Estimates from a network trained on simulations for materials that may not exist (not first-principles results).

formula & space group & functional & result \\
\hline
Fe2Co2Al & R-3m & ML-r2SCAN+rVV10 & plasma frequency 6.26 eV \\
Na3Eu2NbN4 & C2/c & ML-r2SCAN & valence-band hole effective mass 19.6 m₀ \\